Estimates, from a fitted model

Columns: ML-estimated effective mass of electrons [free electron masses]; ML-estimated band gap [electron volts]; ML-estimated compression modulus [GPa]
InAs0.58Sb0.42, 0.0180 0.13 54
Sr0.94La0.06SnO3, 0.375 4.47 163
ScGaNi2O5, 0.91 3.45 189
CdN2, 0.63 2.19 67
KBi, 0.269 0.20 16.6
Al2Fe2.91Co0.09Si3, 2.65 0.23 155
Cs2CeTe5, 3.50 1.02 19.9
Al5CuS8, 0.62 2.87 95